A fitted model's guesses for possibly hypothetical materials:

Within ML-HSE06+D3, ScP [F-43m] is found to have an optical dielectric constant of 6.8.
BBe4Li2N6Ta [Cm] was studied in ML-r²SCAN, where its high-frequency dielectric constant ε_∞ (r2SCAN) equals 5.2.
Ag2CsSe4V [Ama2] was studied in ML-r²SCAN, where its optical dielectric constant equals 5.7.
AlIn26P27 [F-43m] was studied in ML-r²SCAN, where its high-frequency dielectric constant ε_∞ (r2SCAN) equals 9.